Estimates for ideal, clean interfaces

film of PtGe2(101) on NaO(10-10) | ML-estimated r2SCAN+rVV10 (remark: this method failed a lab check: work of separation) | interfacial work of separation 1.16 J/m^2
R-3m MoB2(10-14) on I4/mmm Pt2Si(100) | ML-estimated r2SCAN+rVV10 | interfacial work of separation 3.38 J/m^2
film of KYS2(0001) on Ag3PSe4(010) | ML-estimated r2SCAN+rVV10 | interfacial work of separation 0.4 J/m^2
film of V3B4(110) on HfC(100) | ML-estimated r2SCAN+rVV10 | interfacial work of separation 3.2 J/m^2
film of Ti5Si4(100) on Na2O(111) | ML-estimated r2SCAN+rVV10 (remark: this method failed a lab check: work of separation) | interfacial work of separation 1.57 J/m^2
Pnma GeS(100) on F-43m ZnSe(110) | ML-estimated r2SCAN+rVV10 | interfacial work of separation 0.29 J/m^2
film of CaSO4(001) on BaGeF6(11-20) | ML-estimated r2SCAN+rVV10 | interfacial work of separation 0.44 J/m^2
film of RuAl2(001) on RbLuS2(0001) | ML-estimated r2SCAN+rVV10 | interfacial work of separation 0.36 J/m^2
Cmce Ba5Sb4(100) on F-43m AlAs(100) | ML-estimated r2SCAN+rVV10 | interfacial work of separation 1.2 J/m^2
film of PtCoO2(01-12) on Ba2HfS4(110) | ML-estimated r2SCAN+rVV10 (remark: this method failed a lab check: work of separation) | interfacial work of separation 1.23 J/m^2
Ba(110) on Ti-terminated orthorhombic perovskite-structured CaTiO3(010) | ML-estimated r2SCAN+rVV10 (remark: this method failed a lab check: a work of adhesion's change between two substrates) | interfacial work of separation 1.59 J/m^2
La(111) on ζ-Fe2N-structured V2C(111) | ML-estimated r2SCAN+rVV10 (remark: this method has passed no lab check, and failed one on pairs that react) | interfacial work of separation 2.9 J/m^2
film of Co2MnSn(100) on MoP(10-11) | ML-estimated r2SCAN+rVV10 | interfacial work of separation 4.39 J/m^2
film of CaAgAs(0001) on cubic GeTe(111) | ML-estimated r2SCAN+rVV10 | interfacial work of separation 0.81 J/m^2
film of HfSi2(010) on TiAl3(112) | ML-estimated r2SCAN+rVV10 | interfacial work of separation 3.61 J/m^2
film of HfRu(110) on YGe3(010) | ML-estimated r2SCAN+rVV10 | interfacial work of separation 3.78 J/m^2
Pt(111) on scheelite-structured PbWO4(001) | ML-estimated r2SCAN+rVV10 (remark: this method failed a lab check: a work of adhesion's change between two substrates) | interfacial work of separation 0.77 J/m^2
Fm-3m Pb(100) on Pbcn Mo2C(101) | ML-estimated r2SCAN+rVV10 | interfacial work of separation 2.26 J/m^2
P-4m2 InGaAs2(100) [zincblende (110)] on I-4 ZnIn2Te4(100) | ML-estimated r2SCAN+rVV10 | interfacial work of separation 0.52 J/m^2
film of ScPd3(100) on SrMoO4(001) | ML-estimated r2SCAN+rVV10 (remark: this method failed a lab check: work of separation) | interfacial work of separation 1.42 J/m^2
Fd-3m YPt2(100) on R-3m Bi2Te3(0001) | ML-estimated r2SCAN+rVV10 (remark: this method failed a lab check: work of separation) | interfacial work of separation 1.68 J/m^2
film of TaSb2(001) on V(100) | ML-estimated r2SCAN+rVV10 | interfacial work of separation 3.59 J/m^2
film of RhSi(111) on SrZnO2(100) | ML-estimated r2SCAN+rVV10 (remark: this method failed a lab check: work of separation) | interfacial work of separation 1.48 J/m^2
film of Ca3GeO(121) on GaP(110) | ML-estimated r2SCAN+rVV10 | interfacial work of separation 1.14 J/m^2
film of BaZnF4(010) on KPrS2(10-14) | ML-estimated r2SCAN+rVV10 | interfacial work of separation 0.6 J/m^2
film of SrSb2O6(10-11) on Ta3N5(001) | ML-estimated r2SCAN+rVV10 | interfacial work of separation 2.26 J/m^2
film of TlInTe2(110) on Gd2Ti2O7(110) | ML-estimated r2SCAN+rVV10 | interfacial work of separation 0.36 J/m^2
film of NiS(02-21) on PrHg(110) | ML-estimated r2SCAN+rVV10 | interfacial work of separation 2.48 J/m^2
Fd-3m LaNi2(111) on P-6m2 TaN(11-20) | ML-estimated r2SCAN+rVV10 | interfacial work of separation 3.47 J/m^2
Pm-3m TmAu(100) on Fd-3m Lu2Ti2O7(100) | ML-estimated r2SCAN+rVV10 (remark: this method failed a lab check: work of separation) | interfacial work of separation 2.08 J/m^2
film of Cr2AlC(10-10) on ZnCN2(110) | ML-estimated r2SCAN+rVV10 (remark: this method failed a lab check: work of separation) | interfacial work of separation 0.99 J/m^2
film of ScGe(001) on CuAl(11-2) | ML-estimated r2SCAN+rVV10 | interfacial work of separation 2.29 J/m^2